At the ML-r²SCAN with HSE06 band edges level, W_Nb in scandium niobate (No. 30) (remark: further charges may be stable) shows a transition level above valence band (0/-1) of 4.48 eV.
According to ML-r²SCAN with HSE06 band edges, V_O in Sr9Al2Mg4O14 (No. 12) (remark: further charges may be stable) has a transition level above valence band (0/-1) of 1.75 eV.
According to ML-r²SCAN with HSE06 band edges, Al on Ti's site in NaCuTiS3 (Pnma) (remark: further charges may be stable) has a transition level above valence band (0/-1) of 0.12 eV.
At the ML-r²SCAN with HSE06 band edges level, Co_Ti in titanium dioxide (No. 29) (remark: further charges may be stable) shows a transition level above valence band (0/-1) of 1.37 eV.
At the ML-r²SCAN with HSE06 band edges level, Cr_Cu in Cu2AlBS4 (No. 82) (remark: further charges may be stable) shows a transition level above valence band (0/-1) of 2.64 eV.
At the ML-r²SCAN with HSE06 band edges level, Br_O in Au3ScO6 (No. 2) (remark: further charges may be stable) shows a transition level above valence band (0/-1) of 2.34 eV.
According to ML-hybrid DFT (HSE06), As_Se in lanthanum diselenide (No. 14) (remark: further charges may be stable) has a transition level above valence band (0/-1) of 0.00 eV.
At the ML-r²SCAN with HSE06 band edges level, As on Te's site in AgAsTeO6 (P-31c) (remark: further charges may be stable) shows a transition level above valence band (0/-1) of 0.68 eV.
At the ML-hybrid DFT (HSE06) level, Co_Ga in ordered In1.5Ga0.5O3 (No. 206) (remark: further charges may be stable) shows a transition level above valence band (0/-1) of 1.87 eV.
According to ML-r²SCAN with HSE06 band edges, As_O in cuprite cuprous oxide (remark: further charges may be stable) has a transition level above valence band (0/-1) of 1.03 eV.
According to ML-hybrid DFT (HSE06), S vacancy in Li2BeSiS4 (I-4) (remark: further charges may be stable) has a transition level above valence band (0/-1) of 3.97 eV.
At the ML-r²SCAN with HSE06 band edges level, Ag_i in AgMnO2 (No. 166) (remark: further charges may be stable) shows a transition level above valence band (0/-1) of 1.73 eV.
At the ML-DD-RSH-CAM level, Zr_i in Ra6ZrO8 (No. 225) (remark: further charges may be stable) shows a transition level above valence band (0/-1) of 5.04 eV.
According to ML-DD-RSH-CAM, Li_Ca in olivine-type Ca2SiSe4 (remark: further charges may be stable) has a transition level above valence band (0/-1) of 0.96 eV.
At the ML-DD-RSH-CAM level, Li_Sr in Ba2SrO3 (No. 71) (remark: further charges may be stable) shows a transition level above valence band (0/-1) of 1.52 eV.
According to ML-DD-RSH-CAM, V_Li in LiAgO2 (No. 131) (remark: further charges may be stable) has a transition level above valence band (0/-1) of 1.33 eV.